Properties predicted by machine learning for known or invented materials:

Compound	Space group	Theory	Elastic constant C$_{12}$ [GPa]
Pd$_2$Zn$_7$Al$_5$Er$_5$	R$\bar{3}$m	ML-r2SCAN	59